Neural-network predictions for known or invented materials

| Formula | Symmetry | Method | Result |
|---|---|---|---|
| CaF2(111) [Fm-3m]/SrZrO3(100) [Pm-3m] | - | ML-r2SCAN+rVV10 with HSE06 band edges | valence band lineup (CaF2 measured from SrZrO3) -3.37 eV |
| hexagonal VSi2Ru2Se4 | P6_3mc | ML-DFT (r2SCAN) | ΔHf -0.54 eV per atom |
| trigonal YSrLiF6 | P321 | ML-DFT (r2SCAN) | ΔHf -3.92 eV per atom |
| triclinic Sn3S7 | P1 | ML-r2SCAN+rVV10 | ΔHf -0.35 eV per atom |